Rough figures, taken from calculations and perturbed at random

| Formula | Symmetry | Case | Functional | Remark | Result |
|---|---|---|---|---|---|
| baddeleyite-type hafnia | - | W_Hf-Mg_Hf | approximate HSE06 | the host may rearrange around Mg_Hf–W_Hf(+2) | E(2+/0) - E_VBM 0.97 eV |
| beta-silicon nitride | P63/m | V_N-Ti_Si | approximate HSE06 | - | E(-/2-) - E_VBM 3.8 eV |
| diamond-cubic Ge | Fd-3m | S on Ge's site next to Si on Ge's site | approximate HSE06 | - | E(+/0) - E_VBM 0.73 eV |
| monoclinic InGaZnO4 (IGZO) | P2/m | Zn_Ga-Li_Zn, ordered arrangement of the alloy atoms | approximate HSE06 | - | E(+/0) - E_VBM 0.2 eV |